Within ML-r2SCAN+U and HSE06, Ca₄CoNiO₁₄Si₄ (P-4) is found to have a maximum harvesting FOM (e31,f)²/(ε_0ε_r) of 1.27 GPa. O₇PtV₂ (P1) was studied in ML-r²SCAN, where its maximum harvesting FOM (e31,f)²/(ε_0ε_r) equals 3.08 GPa.